Machine-learning estimates, not calculations

silicon, interstitial K atom in the first coordination shell of the Bi_Si substitutional defect by ML-estimated HSE06 (remark: shallow levels aren't counted) => ε(+2/0) − E_V 0.91 eV
α-Al2O3 [R-3c], nearest-neighbour pair of P occupying one Al site and one Zn atom in place of a host Al atom by surrogate HSE06 (remark: shallow levels aren't counted) => thermodynamic charge transition level (+2/+1) from the valence band 0.19 eV